Values estimated by a neural network for possibly hypothetical materials:

Crystal & Space group & Case & Theory & Tensile surface stress averaged over directions [N/m] \\
\hline
Er$_{2}$O$_{2}$(CN$_{2}$) & P-3m1 & (0001)-oriented surface & ML-r2SCAN meta-GGA & 4.3 \\